Rough figures, taken from calculations and perturbed at random.

For N on O's site next to a vacancy of Al in rhombohedral LaAlO3 (R-3c), the approximate r2SCAN charge-state transition level (+/2+) referenced to the VBM is about 0.7 eV.
System: the N_O–V_O pair in m-O₂Zr; functional: approximate PBE0; charge-state transition level (+/4+) referenced to the VBM: 1.9 eV.
Estimated charge-state transition level (-/0) referenced to the VBM for the N_O–Ta_Hf pair in m-HfO₂ (approximate HSE06): about 4.8 eV.
Estimated charge-state transition level (-/0) referenced to the VBM for Al on Hf's site next to Mg on Hf's site in HfZrO4 (Pc, an ordered alloy) (remark: the host may rearrange around Al_Hf–Mg_Hf(0); the host may rearrange around Al_Hf–Mg_Hf(-1)) (approximate PBE0): about 1.11 eV.
For the charge-state transition level (3-/-) referenced to the VBM of the Sc_Hf–Sr_Hf pair in m-HfO₂ (remark: the host may rearrange around Sc_Hf–Sr_Hf(-1)), approximate HSE06 yields about 1.83 eV.
